Estimates, from a fitted model

Columns: ML-estimated elastic constant C12 [GPa]; ML-estimated rigidity modulus [GPa]; ML-estimated Young's modulus [gigapascals]; ML-estimated melting point [K]; ML-estimated Debye temperature [K]
Cd6P7Al3 = 48.9 32.2 84 1200 283
La1.95Sr0.05CuO4 = 96 70 182 2000 408
MoCV (Im-3m) = 152 139 353 2500 590
Cd(BrO3)2 = 21.1 14.7 37.7 620 228
C0.95Si0.05 = 122 378 832 2100 1763
CsRbCl2 (Fm-3m) = 7.1 7.6 19.7 920 154
K3PdCl5 = 7.3 8.0 20.2 750 191
Zn0.74Fe0.18Mg0.076Mn0.004Al1.99O4 = 171 103 265 2000 750
Cu0.82Mn0.18 = 104 49.2 131 1200 331
KYSe2 = 21.3 24.9 62 1700 256
Ta5Sb3 = 118 57 156 2000 237
HgSn = 42.8 7.5 21.3 430 101
Ti5SiC2 = 106 120 293 2600 645
Hf0.8Y0.2O1.909 = 114 96 243 2600 464
LaTa2Cr4Cu = 82 49.2 130 1500 277
Pr12Ni6Sn (Im-3) = 35.7 17.6 48.2 990 183
Mg0.61Nb0.39PbO3 = 77 59 148 1500 350
HBr0.92Cl0.08 = 6.3 4.05 10.4 200 139
KLi0.95Na0.05SO4 = 27.7 18.1 44.3 1000 390
Rh3Sn2 = 133 66 177 1600 300
Bi7La3 = 45.8 20.1 55 1300 149
Ho0.75Yb0.25S0.99O0.006 = 18.3 51 124 2400 273
Mo3Sb6.33Te0.67 = 75 63 156 1500 283
K0.7Na0.3F = 17.3 19.3 48.4 1100 363
ZrSn3 = 65 38.8 101 1300 262
BaBrCl = 19.2 14.7 36.4 1100 197
HoTi (Im-3m) = 45.5 25.6 66 1600 217